Predictions of a model fitted to DFT for materials that may not exist (not calculations)

## CsS (011) [Immm] covered by silver indium sulfide (110) [I4̄2d]
ML-r²SCAN+rVV10 with HSE06 band edges results
valence band offset ΔE_v (positive if lower in CsS): -0.50 eV

## Fd-3m Mg2GeO4(110) on P4/mmm Ca3BN3(110)
ML-r²SCAN+rVV10 with HSE06 band edges results
valence band offset ΔE_v (positive if lower in Ca₃BN₃): -3.91 eV

## Fm-3m Na2S(110) on I4/mmm Ca4Sb2O(001)
ML-r²SCAN+rVV10 with HSE06 band edges results
valence band offset ΔE_v (positive if lower in Ca₄Sb₂O): -2.48 eV

## calcium titanate (001) [Pnma] covered by strontium zirconate (001) [Pnma]
ML-r²SCAN+rVV10 with HSE06 band edges results
valence band offset ΔE_v (positive if lower in CaTiO₃): -0.06 eV

## P21/m HfS3(001) on R3c BiAlO3(11-20)
ML-r²SCAN+rVV10 with HSE06 band edges results
valence band offset ΔE_v (positive if lower in BiAlO₃): 0.52 eV

## titanium dioxide (110) [P4₂/mnm] covered by indium phosphate (011) [Cmcm]
ML-r²SCAN+rVV10 with HSE06 band edges results
valence band offset ΔE_v (positive if lower in TiO₂): -0.54 eV

## disilicon dinitride oxide (100) [Cmc2₁] covered by zirconia (111̄) [P2₁/c]
ML-r²SCAN+rVV10 with HSE06 band edges results
valence band offset ΔE_v (positive if lower in Si₂N₂O): -0.66 eV

## P-3m1 ZrSe2(0001) on I4/mmm Ca4As2O(001)
ML-r²SCAN+rVV10 with HSE06 band edges results
valence band offset ΔE_v (positive if lower in Ca₄As₂O): -0.41 eV

## neodymium aluminate (101̄4) [R3̄c] covered by Sc₄C₃ (110) [I4̄3d]
ML-r²SCAN+rVV10 with HSE06 band edges results
remark: 4f levels left out
valence band offset ΔE_v (positive if lower in NdAlO₃): 4.28 eV

## hafnium oxide (100) [P4₂/nmc] covered by BaB₂Se₆ (001) [Cmce]
ML-r²SCAN+rVV10 with HSE06 band edges results
valence band offset ΔE_v (positive if lower in HfO₂): 1.55 eV

## CsS (011) [Immm] covered by calcium chromate (100) [I4₁/amd]
ML-r²SCAN+rVV10 with HSE06 band edges results
valence band offset ΔE_v (positive if lower in CsS): -3.14 eV

## strontium orthotitanate (001) [I4/mmm] covered by zinc tin antimonide (110) [I4̄2d]
ML-r²SCAN+rVV10 with HSE06 band edges results
valence band offset ΔE_v (positive if lower in Sr₂TiO₄): 2.82 eV

## TmNiSb (110) [F4̄3m] covered by Sr₃Sn₂O₇ (100) [Cmcm], fit 2
ML-r²SCAN+rVV10 with HSE06 band edges results
remark: 4f levels left out
valence band offset ΔE_v (positive if lower in TmNiSb): -3.90 eV

## rhodium(III) sulfide (100) [Pbcn] covered by germanium telluride (111) [Fm3̄m]
ML-r²SCAN+rVV10 with HSE06 band edges results
valence band offset ΔE_v (positive if lower in Rh₂S₃): 0.62 eV

## barium chloride (100) [Pnma] covered by potassium magnesium hydride (100) [Pm3̄m]
ML-r²SCAN+rVV10 with HSE06 band edges results
valence band offset ΔE_v (positive if lower in BaCl₂): 2.96 eV

## P21/m ZrSe3(001) on C2/m AlNbO4(20-1)
ML-r²SCAN+rVV10 with HSE06 band edges results
valence band offset ΔE_v (positive if lower in AlNbO₄): 0.82 eV

## indium phosphide (111)B [F4̄3m] covered by aluminum phosphate (101̄0) [P3₁21]
ML-r²SCAN+rVV10 with HSE06 band edges results
valence band offset ΔE_v (positive if lower in InP): -5.20 eV

## Pna21 ZnCl2(010) on R-3 MgPdF6(01-12)
ML-r²SCAN+rVV10 with HSE06 band edges results
valence band offset ΔE_v (positive if lower in MgPdF₆): 1.99 eV

## tetraindium tritelluride (010) [Pnnm] covered by indium monoselenide (0001) [P6̄m2]
ML-r²SCAN+rVV10 with HSE06 band edges results
valence band offset ΔE_v (positive if lower in In₄Te₃): -1.14 eV

## copper indium sulfide (110) [I4̄2d] covered by silver gallium telluride (101) [I4̄2d]
ML-r²SCAN+rVV10 with HSE06 band edges results
valence band offset ΔE_v (positive if lower in CuInS₂): 0.35 eV

## I-4 ZnIn2Se4(100) on I4/mmm Nd2O2Te(103)
ML-r²SCAN+rVV10 with HSE06 band edges results
remark: 4f levels left out
valence band offset ΔE_v (positive if lower in Nd₂O₂Te): -1.38 eV

## indium oxide (100) [Ia3̄] covered by calcium sulfide (100) [Fm3̄m]
ML-r²SCAN+rVV10 with HSE06 band edges results
valence band offset ΔE_v (positive if lower in In₂O₃): 1.70 eV

## CuRhO₂ (101̄4) [R3̄m] covered by gallium antimonide (110) [F4̄3m]
ML-r²SCAN+rVV10 with HSE06 band edges results
valence band offset ΔE_v (positive if lower in CuRhO₂): 0.93 eV

## strontium titanate (110) [Pm3̄m] covered by gadolinium oxide (110) [Ia3̄]
ML-r²SCAN+rVV10 with HSE06 band edges results
remark: 4f levels left out
valence band offset ΔE_v (positive if lower in SrTiO₃): -0.12 eV